## hexagonal Zn3CaAs3 in P6_3mc
ML-DFT-r2SCAN results
incompressibility: 62 GPa

## trigonal Ga2Li2C3 in P-3m1
ML-r2SCAN+rVV10 results
incompressibility: 86 GPa

## orthorhombic Zn4CaSr in Imm2
ML-DFT-r2SCAN results
incompressibility: 43.7 GPa

## orthorhombic SnInPt4 in Pmc2_1
ML-DFT-r2SCAN results
incompressibility: 181 GPa